Within ML-r2SCAN+rVV10, Ba₇Ti₃Cd₅Te₁₈ in P1 is found to have an estimated band gap of 0.86 eV. K₃Na₃MnBr₈ in R-3m was studied in ML-r2SCAN+U+rVV10, where its hole mass equals 5.1 m_e. Within ML-DFT (r2SCAN), DyZnPO in R-3m is found to have a mean electron effective mass of 0.77 m_e. HgTaO₃ in Pm-3m was studied in ML-DFT (r2SCAN), where its shear modulus equals 91 GPa. Within ML-r2SCAN with HSE06 band edges, a Li monovacancy in LiYSe₂ in R-3m (remark: further charges may be stable) is found to have a transition level above valence band (+1/0) of 0.09 eV. Within ML-DFT (r2SCAN), Al3Cu2BiAu8 in C222 is found to have a shear modulus of 28.4 GPa. Within ML-DFT (r2SCAN), a dilute solid solution of lanthanum in bcc calcium metal is found to have a heat of solution from its element of 0.65 eV. Within ML-hybrid DFT (HSE06), the (010) face of PbTa₂O₆ (lead metatantalate) in C2/c (from the bulk band edges) is found to have an ionization energy of 6.41 eV. Within ML-DFT (r2SCAN), Li₃V₃As₂Pb₃O₁₇ in R3 is found to have a hole mass of 5.7 m_e. Pd on S's site in Y2O2S in P-3m1 was studied in an ML model of the study of a defect (r2SCAN, against HSE06's band edges) (remark: further charges may be stable), where its defect's formation energy in mid-gap, under the growth that favours it equals 2.06 eV. GeMnSbO₆ in P-31c was studied in ML-hybrid DFT (HSE06), where its electronic permittivity equals 4.73. Within ML-r2SCAN+rVV10, the ZnGeSbAs(010) surface in Cc is found to have a surface energy of 0.74 J/m2.